A fitted model's guesses for real and hypothetical materials:

ML-r2SCAN with hybrid band edges gives the a-Ti0.6Ca0.4O1.6/GaN interface (remark: a learned potential made the glass; this method failed a lab check) a CBO (Ti0.6Ca0.4O1.6 − GaN) of 1.20 eV.
ML-r2SCAN with hybrid band edges predicts that the a-Ga0.7Al0.3O1.5/GaN interface (remark: a learned potential made the glass; this method failed a lab check) has a CBO (Ga0.7Al0.3O1.5 − GaN) of 0.89 eV.
ML-r2SCAN with hybrid band edges predicts that the a-BeHfO3/InP interface (remark: a learned potential made the glass; this method failed a lab check) has a CBO (BeHfO3 − InP) of 3.05 eV.
ML-r2SCAN with hybrid band edges gives the a-AlO1.29N0.14/4H-SiC interface (remark: a learned potential made the glass; this method failed a lab check) a CBO (Al1O1.29N0.14 − 4H-SiC) of 0.80 eV.
ML-r2SCAN with hybrid band edges predicts that amorphous Sn0.9Hf0.1O2 on monolayer MoTe2 (remark: a learned potential made the glass; this method failed a lab check) has a CBO (Sn0.9Hf0.1O2 − MoTe2) of -1.44 eV.
ML-r2SCAN with hybrid band edges gives the a-Ti0.9Sr0.1O1.16N0.5/GaN interface (remark: a learned potential made the glass; this method failed a lab check) a CBO (Ti0.9Sr0.1O1.16N0.5 − GaN) of 0.30 eV.
ML-r2SCAN with hybrid band edges predicts that the a-Ti0.6Dy0.4O1.8/GaN interface (remark: a learned potential made the glass; this method failed a lab check; 4f levels left out) has a CBO (Ti0.6Dy0.4O1.8 − GaN) of 0.94 eV.
ML-r2SCAN with hybrid band edges predicts that the a-Mg0.6Zr0.4O1.4/ML WS2 interface (remark: a learned potential made the glass; this method failed a lab check) has a CBO (Mg0.6Zr0.4O1.4 − WS2) of 2.57 eV.
ML-r2SCAN with hybrid band edges gives amorphous Zr0.8Ti0.2O2 on monolayer MoSe2 (remark: a learned potential made the glass; this method failed a lab check) a CBO (Zr0.8Ti0.2O2 − MoSe2) of 1.07 eV.
ML-r2SCAN with hybrid band edges predicts that the a-Al0.8Nd0.2O1.5/GaN interface (remark: a learned potential made the glass; this method failed a lab check; 4f levels left out) has a CBO (Al0.8Nd0.2O1.5 − GaN) of 2.33 eV.
ML-r2SCAN with hybrid band edges predicts that amorphous Be0.6Zr0.4O1.7 on GaN (remark: a learned potential made the glass; this method failed a lab check) has a CBO (Be0.6Zr0.4O1.7 − GaN) of 2.01 eV.
ML-r2SCAN with hybrid band edges predicts that amorphous Al0.6In0.4O1.5 on SiGe (remark: a learned potential made the glass; this method failed a lab check) has a CBO (Al0.6In0.4O1.5 − SiGe) of 0.05 eV.
ML-r2SCAN with hybrid band edges predicts that amorphous Ta0.9Be0.1O2.01N0.22 on monolayer MoSe2 (remark: a learned potential made the glass; this method failed a lab check) has a CBO (Ta0.9Be0.1O2.01N0.22 − MoSe2) of 0.59 eV.
ML-r2SCAN with hybrid band edges predicts that the a-La0.8Al0.2O1.5/GaN interface (remark: a learned potential made the glass; this method failed a lab check) has a CBO (La0.8Al0.2O1.5 − GaN) of 1.89 eV.
ML-r2SCAN with hybrid band edges predicts that the a-Mg0.8Nb0.2O1.8N0.2/4H-SiC interface (remark: a learned potential made the glass; this method failed a lab check) has a CBO (Mg0.8Nb0.2O1.8N0.2 − 4H-SiC) of 0.15 eV.
ML-r2SCAN with hybrid band edges gives the a-Zn0.6Ho0.4O1.2/InP interface (remark: a learned potential made the glass; this method failed a lab check; 4f levels left out) a CBO (Zn0.6Ho0.4O1.2 − InP) of 1.04 eV.